# Learned estimates of DFT results for possibly hypothetical materials (not first-principles results)

formula & symmetry & case & functional & remark & result \\
\hline
Ca$_{4}$P$_{2}$O (001)/SrTiO$_{3}$ (100) interface, fit 2 & - & - & ML-r²SCAN+rVV10 with HSE06 band edges & - & VBO (Ca$_{4}$P$_{2}$O relative to SrTiO$_{3}$) 2.85 eV \\
MgCdGe$_{2}$As$_{4}$ & I-4, #82 & cadmium-site yttrium, growth conditions most conducive to defect formation & ML-r²SCAN+rVV10 with HSE06 band edges & further charges may be stable & formation energy with the Fermi level at midgap 1.79 eV \\